Estimates, from a fitted model

Columns: ML-estimated electrical resistivity [μΩ-cm]; ML-estimated thermal conductivity [W m⁻¹ K⁻¹]; ML-estimated heat of formation [eV/atom]; ML-estimated bulk modulus [GPa]; ML-estimated Debye temperature Θ_D [K]
Ca3Sn13Ru4 intermetallic = 175, 4.55, -0.39, 82, 250
Ce3Sn2 intermetallic = 287, 1.22, -0.78, 51, 188
HoGa2Cu2 intermetallic = 20.8, 38.2, -0.47, 99, 302
gadolinium cobalt arsenide GdCo3As = 132, 7.3, -0.55, 128, 322
lanthanum europium chromium arsenide LaEu2Cr2As7 = 335, 1.64, -0.87, 68, 251
BaNi2Ge2 = 69, 13.2, -0.54, 57, 249
FeAu2 intermetallic = 22.2, 34.8, 0.03, 152, 211
Ho0.5Y0.5 = 81, 11.4, -0.08, 41.0, 200
TaSnAs = 136, 9.0, -0.32, 135, 297
aluminum cobalt antimonide Al3Co4Sb13 = 70, 2.62, -0.20, 97, 312
Dy4B3C4 = 51, 22.9, -0.63, 133, 424
Mn4Ge7 = 134, 7.9, -0.09, 91, 382
LaCuOP = 261, 2.85, -2.01, 107, 346
scandium ruthenium boride ScRu3B2 = 54, 23.1, -0.51, 245, 450
DyCu4Al = 24.4, 32.4, -0.33, 109, 335
Sr2RePd2 = 47.3, 10.1, -0.33, 68, 180